Machine-learning estimates, not calculations

{"formula": "monoclinic hafnium(IV) oxide", "case": "complex formed by a Sc atom occupying a Hf lattice site and a Ta atom occupying a Hf lattice site", "xc": "ML-HSE06", "remark": "shallow levels aren't counted", "(0/-1) thermodynamic transition level above the valence band edge [eV]": 4.79}